Estimates, from a fitted model

Table. ML-estimated Debye characteristic temperature [K].
Mg4Ru7Si6: 417
Sr2MnBa2As2O2: 221
YbGa4Pt: 251
CuPS₃Tl: 202
Ba₀.₉₂Ni₄Sb₆.₁₇Sn₅.₈₃: 268
Cu₄O₁₁S₄Sn₄Sr₅: 345
Y3Ti2H3O10: 519
Cr₁.₈₅Mo₀.₁₅VTe₄: 205
Br₃CsILa: 125
As₂CsO₂: 173
HfIr₂Sn [Fm3̄m, no. 225]: 244
LuOs₃S₂: 255
AlInSe₄Zn: 239
K₄Se₆TiW: 165
Co₃Gd: 266
Ag₂Se₄SnSr: 164